Estimates, from a fitted model

# ML-estimated band gap [eV]; ML-estimated T_m [K]
Sr4GaAsO8 = 4.36 1800
GeOsS = 1.22 1500
Te0.73Sn0.27O = 2.30 940
Lu$_{0.8}$Cr$_{0.2}$N = 1.15 2500
thallium(III) sulfide (Tl$_2$S$_3$) = 1.67 660
CsGa7Se11 = 2.43 1300
Ag$_{0.95}$Cu$_{0.05}$ReO$_4$ = 2.87 730
Sr$_3$NbFe$_{2.4}$Sc$_{0.6}$Si$_2$O$_{14}$ = 2.73 1700
LiCdAs (space group F$\bar{4}$3m) = 0.62 1200
Y$_{1.7}$Gd$_{0.3}$S$_3$ = 2.33 1800
Fe0.85Al0.15Cl3 = 2.33 550
SrLa2O4 = 5.01 2300
LiLaCu$_2$S$_7$ = 1.60 1100
TlFe$_2$S$_2$ = 0.89 1200
Bi$_2$Mo$_{0.94}$Te$_{0.06}$O$_6$ = 2.51 1200
CaCu$_3$Ti$_{3.6}$Sn$_{0.4}$O$_{12}$ = 1.69 1800
HfSn$_2$S$_6$ = 1.86 1200
EuLi$_{0.3}$Au$_{0.7}$PSe$_4$ = 1.82 980
InAs0.87P0.13 = 0.47 1100
Mg0.6Ni0.4O = 3.91 2400
Pr$_{0.98}$La$_{0.02}$MnO$_3$ = 1.15 2100
Ta(NH3)3Br5 = 2.75 490
Rb$_3$Li$_{3.4}$Na$_{0.6}$B$_7$O$_{14}$ = 6.24 1100
Ge0.2Sn0.8S (space group Pnma) = 1.26 960